compound  symmetry  case  functional  remark  result
Ba3ZrSnO6  R-3  at 300 K  ML-DFT (r2SCAN)  -  lattice thermal conductivity κ$_l$ in the absence of isotopic disorder 1.74 W/mK
CdS0.375Se0.5625Te0.0625/ZnSe on ZnSe(001)  -  -  ML-HSE06+SOC  this method failed a lab check  conduction band offset of ZnSe with respect to CdS$_{0.375}$Se$_{0.5625}$Te$_{0.0625}$ 0.83 eV